These calculated values have been blurred a little, so none is exact.

The electron barrier that approximate r2SCAN+rVV10 with HSE06 band edges assigns to I41/amd Sn(110) on Fm-3m CrN(100) (remark: this method failed a lab check: a barrier's change between two metals on one substrate) is about 0.3 eV.
The approximate HSE06 data give the transition level below conduction band (0/-2) for a nearest-neighbor Si_C–O_i pair in 4H-SiC (P63mc, no. 186) as 0.39 eV.
In the approximate r2SCAN description of migration of the Ta_Ag–V_Ag pair in Ag (remark: The lowest form has the vacancy as far from the guest as the definition allows, so they may repel, and be kept together only by the definition), the activation energy of diffusion is 2.0 eV.
The approximate r2SCAN prediction for the upper bound on the migration barrier (in all three dimensions) of In migration by the interstitial mechanism in La2O3 (P-3m1, hexagonal, charge +3) (remark: The lowest form's or the saddle's largest moves, in the smaller cell and then in HSE06, add up to over 0.8 Å, so HSE06's value is less sure) is 2.54 eV.
Modelling a nearest-neighbor La_Ca–O_F pair in fluorite CaF2 with approximate HSE06, one finds that the binding energy (positive if they attract) (between neutral defects) is 5.67 eV.
The top of the highest hop in which the guest moves for migration of the Pd_Ta–V_Ta pair in TaN (P-6m2, no. 187, WC-type), according to approximate r2SCAN, is about 2.34 eV.
Within approximate r2SCAN, the binding energy (positive if they attract) (La_Hf(-1) + Y_Zr(-1) → La_Hf–Y_Zr(-2)) for a nearest-neighbor La_Hf–Y_Zr pair in ordered Hf0.5Zr0.5O2 (Pc, no. 7, alloy in an ordered configuration) comes to about -0.67 eV.
In this work, the migration barrier (in all three dimensions) for interstitial platinum diffusion in TiO2 (I41/amd, no. 141, anatase, doubly positive) at the approximate HSE06 level is about 1.69 eV.
The approximate HSE06 functional places the binding energy (positive if they attract) (between neutral defects) for a nearest-neighbor Te_Sb–V_Ga pair in GaSb at 1.1 eV.
Checked the approximate HSE06 + spin-orbit coupling electron barrier from the first layer into the second for the junction between AlxGa1−xSb (x = 0.875) and AlxGa1−xSb (x = 0.75) on a (001) GaSb substrate and got about 0.17 eV.
Evaluating the binding energy (positive if they attract) (O_i(0) + O_i(+1) → O_i–O_i(+1)) for a nearest-neighbor O_i–O_i pair in alpha-Al2O3 (R-3c, no. 167) with approximate HSE06 gives about 0.6 eV.
